Values estimated by a neural network for real and hypothetical materials (not calculations):

Formula & Symmetry & Case & Theory & Remark & Result \\
\hline
BiPo$_{2}$S$_{5}$ & No. 12 & - & ML-HSE06+D3 & - & heat of formation -0.14 eV/atom \\
TbVO3 & Pnma & - & ML-HSE06 hybrid DFT & 4f levels left out & estimated VBM–CBM gap 2.51 eV \\
hexagonal Al$_{5}$C$_{3}$N(0001) grown on orthorhombic Sr$_{2}$SnS$_{4}$(010) & - & - & ML-r2SCAN+rVV10 & this method failed a lab check & work of interfacial separation 0.51 J/m2 \\
Tm3Hf2NiGe5 & Pm-3m & (210) surface & an ML model of the study of adsorption in HSE06 (starting from r2SCAN's structures) & - & H adsorption energy (HSE06) -0.87 eV \\
amorphous Zn44Ag36Al20 oxide & - & - & ML-r2SCAN meta-GGA & a learned potential made the glass & static dielectric constant ε$_{0}$ 12.8 \\
Ba2Al(BTe3)2 & P-1 & - & ML-r2SCAN+U & without LO-TO splitting & highest phonon wavenumber at q = 0 (without LO–TO splitting) 722 cm-1 \\
Zn$_{5}$BiBa$_{2}$ & No. 1 & - & ML-r2SCAN meta-GGA & - & ω$_{p}$ 2.47 eV \\
Al$_{8}$Li$_{3}$FrSb$_{4}$Te$_{8}$ & No. 1 & (011) slab & ML-r2SCAN meta-GGA & - & γ$_{surf}$ 0.40 J/m2 \\